Approximate values from a learned model for known or invented materials:

1. monoclinic Ga<sub>2</sub>Ti<sub>4</sub>O<sub>11</sub> in C2/c: ML-DFT-r2SCAN static permittivity 39.2
2. rhombohedral Li<sub>3</sub>LaTe<sub>3</sub> in R-3: ML-DFT-r2SCAN static permittivity 11.2